Learned estimates of DFT results for real and hypothetical materials:

ML-r2SCAN run on Zr₅Y₅N₄ (P3̄m1), neutral nitrogen-site vacancy, at the N-rich extreme finished: formation energy E_f = 4.4 eV